Estimates, from a fitted model

# ML-estimated average atomic volume [Å³]
Cd$_{3}$As$_{2}$PdCl$_{3}$ is 23.8
Zn3V4H20C4N2O12 is 9.38
Ag$_{2}$H$_{3}$Sr$_{6}$SFO$_{4}$ (P2$_{1}$/c, No. 14) is 17.26
Zr$_{4}$NbC$_{4}$ (I4/m, No. 87) is 13.84
Rb$_{6}$Ta$_{2}$B$_{6}$Se$_{25}$ is 26.8
NaMo$_{3}$As$_{2}$O$_{14}$ is 13.73
CsCr$_{4}$Al$_{4}$Rh$_{12}$O$_{28}$ is 10.72
Tb$_{2}$Ni$_{3}$Sn$_{5}$ is 20.2
F$_{5}$MnPdRb is 15.72
MnC6S2ClO5F6 is 15.98
Ba2AsClO4 is 19.23
Al0.85Ga0.15As0.76Sb0.24 is 24.1
CaMnSeBrO5 is 15.76
NaB$_{6}$Br$_{6}$ is 22.3
Y2Se4O11 is 15.06
Cr$_{0.9}$Fe$_{1.1}$As is 13.03
HoRh4 is 16.41
BaCa$_{4}$Mn$_{2}$N$_{4}$ is 18.36
K$_{2}$MgH$_{20}$S$_{2}$O$_{18}$ is 9.93
K$_{3}$Al$_{20}$In$_{14}$ is 23.1
LiAlSn$_{2}$ (Fm$\bar{3}$m, No. 225) is 22.2
Nd2MnNiO6 is 11.34
SrTmRbSe3 is 30.0
SrMgSO (P6$_{3}$mc, No. 186) is 18.91
C$_{3}$H$_{8}$ClVO$_{4}$ is 9.98
Ho2CuCo4O10 is 10.29
Sr$_{3}$FeB$_{3}$O$_{9}$ is 11.71
NaVCuO$_{4}$ is 11.88
FeH$_{9}$C$_{3}$N$_{6}$ (R$\bar{3}$, No. 148) is 10.16
CaCr$_{2}$Ge$_{20}$ is 19.27
Sm$_{3}$BSe$_{3}$O$_{3}$ is 19.29
Hf$_{2}$Hg$_{6}$PdSe$_{4}$Br$_{14}$ is 30.2